Na2ZnBr4 (Pnma)
functional: ML-r²SCAN
maximum phonon frequency: 244 cm-1

Hf3Si4Mo18Se2S24 (P1)
functional: ML-r2SCAN+rVV10
maximum phonon frequency: 489 cm-1

Cu2SiNi2GeO8 (R3c)
functional: ML-r²SCAN
maximum phonon frequency: 970 cm-1

Pt2CuSi4 (Cc)
functional: ML-r²SCAN
maximum phonon frequency: 441 cm-1

NaPdUS3 (Cmcm)
functional: ML-r2SCAN+rVV10
maximum phonon frequency: 350 cm-1

Yb3BiAs (Pmmn)
functional: ML-r2SCAN+rVV10
maximum phonon frequency: 172 cm-1

NaCs2MoF6 (Fm-3m)
functional: ML-r2SCAN+U
maximum phonon frequency: 517 cm-1

Ca5BePo4Te2 (C2/m)
functional: ML-r2SCAN+rVV10
maximum phonon frequency: 428 cm-1

YB4 (P4/mbm)
functional: ML-r²SCAN
maximum phonon frequency: 1214 cm-1

FeCo6Ge3 (P21/m)
functional: ML-r²SCAN
maximum phonon frequency: 316 cm-1

Tl2NbF7 (C2/c)
functional: ML-r²SCAN
maximum phonon frequency: 666 cm-1

LiBaSb (Pnma)
functional: ML-r²SCAN
maximum phonon frequency: 320 cm-1